Neural-network predictions for known or invented materials.

With ML-r²SCAN, we obtain for Ca2Pd3O8 (R-3m, no. 166) an αel of 25 Å³ per formula unit. With ML-r²SCAN, we obtain for Sr7Nb(BO3)6 (R-3, no. 148) (at a temperature of 300 K) a four-phonon scattering as a percentage of all scattering of heat-carrying phonons of 16. With ML-r²SCAN, we obtain for Yb2Co12P7 (P-6, no. 174) a reflectivity for light of wavelength 550 nm of 52 %. With ML-HSE06, we obtain for CsAgMgTe2 (I-4m2, no. 119) an estimated smallest valence-to-conduction band separation at the same k-point of 2.5 eV. With ML-r²SCAN, we obtain for LiNiBe4 (F-43m) an elastic stiffness constant C13 of 47 GPa. With ML-r²SCAN, we obtain for Ca2AgSi3 (Imm2, no. 44) an elastic stiffness constant C11 of 141 GPa. Calculations on Li3SiAg3PbSe6 (P-1, no. 2) (at a temperature of 300 K) with ML-r2SCAN+rVV10 yield a median heat-carrier MFP of 8 nm. Calculations on Y2MoIn3 (R-3m, no. 166) with ML-r²SCAN yield a Debye velocity of 2.9 km/s. With ML-r²SCAN, we obtain for La2Cu4Al3 (Cmce, no. 64) a reflectivity for light of wavelength 650 nm of 60 %. Calculations on Ag2ZnNi8 (C2/m, no. 12) with ML-r²SCAN yield an interband imaginary permittivity ε″ at 0.5 eV of 96. Calculations on amorphous In21Ga11.3Zn9.6O58.1 with ML-r2SCAN+rVV10 (remark: a learned potential made the glass) yield a mean number of nearest neighbours around a cation of 5.0. Calculations on CuAuAl (I4mm, no. 107) with ML-r²SCAN yield a cell volume per atom of 14 Å3/atom.